{"compound": "Be3CdO4", "space_group": "Cmmm", "method": "ML-DD-r2SCANH with spin-orbit coupling", "smallest vertical gap relative to the band gap Eg, both from DD-r2SCANH [eV]": 0.113}